Estimates for ideal, clean interfaces

| Formula | Theory | Remark | Work of separation [J/m2] |
|---|---|---|---|
| film of Fe3Al(100) [Fm-3m] on SrNbO3(101) [Pnma] | surrogate r2SCAN+rVV10 | - | 3.9 |
| Pnma SrCaGe(100) on F-43m InAs(110) | surrogate r2SCAN+rVV10 | - | 0.9 |
| film of TaNi2(001) [I4/mmm] on MgB2(0001) [P6/mmm] | surrogate r2SCAN+rVV10 | - | 5.3 |
| film of NbGa3(001) [I4/mmm] on Nb3Pt(100) [Pm-3n] | surrogate r2SCAN+rVV10 | - | 4.2 |
| film of NiSb2(110) [Pnnm] on ScS(100) [Fm-3m] | surrogate r2SCAN+rVV10 | - | 1.1 |
| Fm-3m NdSb(100) on Pbam Y4C5(010) | surrogate r2SCAN+rVV10 | - | 1.4 |
| film of Ti2O3(01-12) [R-3c] on As2Te3(001) [C2/m] | surrogate r2SCAN+rVV10 | this method failed a lab check: work of separation | 0.8 |
| film of PaN(111) [Fm-3m] on Ru5Si3(010) [Pbam] | surrogate r2SCAN+rVV10 | - | 4.9 |
| I4/m Ti5Se4(100) on I4/mmm NbPd3(001) | surrogate r2SCAN+rVV10 | - | 1.9 |
| Fd-3m LaNi2(110) on P63/mmc Ti(0001) | surrogate r2SCAN+rVV10 | - | 3.7 |
| film of PdSb2(100) [Pa-3] on LiO(10-12) [P63/mmc] | surrogate r2SCAN+rVV10 | this method failed a lab check: work of separation | 1.1 |
| Cmcm LaRh(111) on Pm-3m RbAu(110) | surrogate r2SCAN+rVV10 | this method failed a lab check: work of separation | 1 |